Surrogate-model predictions

Q: What does ML-predicted HSE06 give for the Cl_C-Cl_C complex in 4H-SiC?
A: The binding energy (positive if they attract) (Cl_C(0) + Cl_C(0) → Cl_C–Cl_C(0)) is 1.17 eV.

Task: estimate the ML-estimated HSE06 result for the Se_O-Sn_Hf pair in monoclinic HfO2 (P21/c).
Answer: binding energy of the 0 complex 0.61 eV